Surrogate-model predictions

Si migration by the interstitial mechanism in GaN (P63mc) (wurtzite, charge 0) was studied in surrogate r²SCAN, where its migration barrier equals 1.12 eV.

Within ML-r²SCAN, Cr interstitial migration in ZnO (zinc oxide) (charge state +1) is found to have a migration barrier of 0.64 eV.

Mo interstitial migration in monoclinic zirconia (P21/c) (charge state +6) was studied in ML-estimated r²SCAN, where its migration barrier equals 2.22 eV.

Within ML-r²SCAN, Au interstitial migration in wurtzite beryllium oxide (P63mc) (charge state -1) is found to have a migration barrier of 1.13 eV.

Migration of the Fe_Zn–V_Zn pair in ZnTe (zinc telluride) (charge state -2) was studied in surrogate HSE06, where its migration barrier equals 1.37 eV.

Within surrogate r²SCAN, Hf interstitial migration in rhombohedral yttrium oxyfluoride (R-3m) (charge state +2) is found to have a migration barrier of 1.81 eV.

Mo migration by the vacancy mechanism in SiC (F-43m) (3C, on Si's site, paired with a vacancy of Si, charge 0) was studied in ML-r²SCAN, where its migration barrier equals 5.19 eV.

Br migration by the interstitial mechanism in LaAlO3 (R-3c) (rhombohedral, charge -1) was studied in estimated HSE06, where its migration barrier equals 1.15 eV.

Within surrogate HSE06, W interstitial migration in orthorhombic disilicon dinitride oxide (Cmc21) (charge state +1) is found to have a migration barrier of 0.79 eV.

Migration of the Si_Ca–V_Ca pair in fluorite-type calcium fluoride (Fm-3m) (charge state -2) was studied in estimated r²SCAN, where its migration barrier equals 1.54 eV.

P migration by the vacancy mechanism in TiN (Fm-3m) (rock-salt, on Ti's site, paired with a vacancy of Ti) was studied in ML-predicted r²SCAN, where its migration barrier equals 3.64 eV.

Within estimated r²SCAN, vanadium interstitial migration in bulk 2H-tungsten diselenide (P63/mmc) (charge state 0) is found to have a migration barrier of 1.39 eV.

Within ML-estimated r²SCAN, Hf interstitial migration in ZnSe (zinc selenide) (charge state +1) is found to have a migration barrier of 1.45 eV.

Within ML-predicted HSE06, Co migration by the interstitial mechanism in Y2O3 (Ia-3) (bixbyite, charge 0) is found to have a migration barrier of 0.84 eV.

Within ML-predicted r²SCAN, S interstitial migration in GaSb (gallium antimonide) (charge state 0) is found to have a migration barrier of 0.79 eV.

Migration of the Cr_Pt–V_Pt pair in Pt (platinum) was studied in surrogate r²SCAN, where its migration barrier equals 1.25 eV.

Migration of the Ga_Rh–V_Rh pair in Rh (rhodium) was studied in ML-predicted r²SCAN, where its migration barrier equals 1.71 eV.

Within ML-estimated HSE06, Pd interstitial migration in zircon-type ZrSiO4 (I41/amd) (charge state +2) is found to have a migration barrier of 0.84 eV.

Within surrogate r²SCAN, Co interstitial migration in GaP (gallium phosphide) (charge state 0) is found to have a migration barrier of 0.39 eV.

Within ML-r²SCAN, S interstitial migration in hexagonal lanthanum oxide (P-3m1) (charge state 0) is found to have a migration barrier of 0.86 eV.

Vanadium migration by the interstitial mechanism in MoS2 (P63/mmc) (bulk 2H, charge +2) was studied in ML-r²SCAN, where its migration barrier equals 1.42 eV.

Within ML-HSE06, C interstitial migration in MgO (magnesium oxide) (charge state -2) is found to have a migration barrier of 2.21 eV.

Within ML-predicted r²SCAN, migration of the Se_O–V_O pair in θ-alumina (C2/m) (charge state 0) is found to have a migration barrier of 4.27 eV.

Hf migration by the vacancy mechanism in AlN (P63mc) (wurtzite, on Al's site, paired with a vacancy of Al, charge -2) was studied in ML-r²SCAN, where its migration barrier equals 2.68 eV.

Within ML-r²SCAN, H migration by the interstitial mechanism in LiTaO3 (R3c) (rhombohedral, charge -1) is found to have a migration barrier of 0.72 eV.

Within ML-predicted r²SCAN, As migration by the interstitial mechanism in SnO (P4/nmm) (tetragonal, charge +5) is found to have a migration barrier of 1.37 eV.

W interstitial migration in rutile tin dioxide (P42/mnm) (charge state +2) was studied in surrogate r²SCAN, where its migration barrier equals 1.38 eV.

Migration of the P_O–V_O pair in bixbyite indium oxide (Ia-3) (charge state -1) was studied in surrogate r²SCAN, where its migration barrier equals 2.66 eV.

Migration of the W_Sc–V_Sc pair in bixbyite scandium oxide (Ia-3) (charge state -2) was studied in ML-HSE06, where its migration barrier equals 3.21 eV.

Cl migration by the vacancy mechanism in BN (F-43m) (zinc-blende, on N's site, paired with a vacancy of N, charge +1) was studied in ML-r²SCAN, where its migration barrier equals 7.42 eV.

He interstitial migration in fluorite-type cobalt disilicide (Fm-3m) was studied in ML-predicted r²SCAN, where its migration barrier equals 0.33 eV.

Migration of the Te_Ge–V_Ge pair in Ge (germanium) (charge state -1) was studied in surrogate HSE06, where its migration barrier equals 1.15 eV.